The (11-20) facet of La6MoO12 (space group R-3) (from the bulk band edges) was studied in ML-r²SCAN, where its IP equals 3.8 eV. Within ML-r²SCAN, Ba3SbBO3 (space group P63/mmc) is found to have an electron effective mass m* of 1.2 m0.